These calculated values have been blurred a little, so none is exact

At the approximate HSE06 level, the V_O-V_Sn complex in rutile SnO2 (remark: v_O–v_Sn can rearrange into a lower defect; v_Sn can rearrange into a lower defect) shows a complex binding energy, v_O(+2) + v_Sn(-3) → v_O–v_Sn(-1) of 4.55 eV.

At the approximate HSE06 level, the Ga_Ti-H_i complex in rutile TiO2 (P42/mnm) (remark: sensitive to the host's soft mode) shows a fixed-charge binding energy (q = 0) of 0.49 eV.